CoFeIn4S8 (F-43m), neutral S vacancy defect (v_S), S-rich growth conditions
functional: ML-DFT (r2SCAN)
formation energy E_f: 2.58 eV

Ti3GaC (Cmcm)
functional: ML-DFT (r2SCAN)
bulk modulus B: 156 GPa

CaZn2Cl6 (C2/m)
functional: ML-hybrid DFT (HSE06)
estimated band gap: 5.78 eV

TiN (001) coating on B-terminated ScB2 (11−21)
functional: ML-r2SCAN+rVV10
remark: this method failed a lab check
work of separation W_sep: 2.36 J/m²

CsAuS (Cmcm)
functional: ML-HSE06 with spin-orbit coupling
estimated band gap: 2.81 eV

amorphous TaSbTeSe (atomic ratio Ta:Sb:Te:Se = 16:8:41:35)
functional: ML-DFT (r2SCAN)
remark: a learned potential made the glass
zero-frequency dielectric constant: 24.6

LaBiMgSiO6 (R3), T = 300 K
functional: ML-DFT (r2SCAN)
lattice thermal conductivity κ_pure of isotopically pure material: 2.84 W m⁻¹ K⁻¹

IrRh on amorphous ZrO2 with 2 O/nm² between them
functional: ML-DFT (r2SCAN)
remark: a learned potential made the glass; this method failed a lab check
effective work function (EWF): 5.06 eV

Hf2N2O (P-3m1), O antisite on the N site (O_N), in the growth limit that most favours this defect
functional: ML-r2SCAN with HSE06 band edges
remark: further charges may be stable
defect formation energy at mid-gap: -0.81 eV

Cr2B7 (Pbam), (010) face
functional: ML-RPBE
H adsorption energy (RPBE): -0.87 eV

β-In0.25Ga1.75O3/β-Al1.5Ga0.5O3 on β-Ga2O3(001)
functional: an ML model of a dielectric-dependent hybrid with spin–orbit coupling
remark: this method failed a lab check
band offset CBM(second layer) − CBM(first layer): 1.42 eV

Ho6Te2Se (C2/m), (101) face
functional: ML-r2SCAN+rVV10
workfunction: 3.24 eV

LuThIr4 (Cmcm)
functional: ML-DFT (r2SCAN)
ħω_p: 3.06 eV

GeH3Cl (Cmc21)
functional: ML-r2SCAN+rVV10
shear modulus: 4.57 GPa

Rb4Hf5O12 (P-3m1)
functional: ML-DFT (r2SCAN)
static k value: 14.2

Zr3Ti3Mn2N9 (P-6m2), (0001) face
functional: ML-DFT (r2SCAN)
E_surf: 1.28 J/m²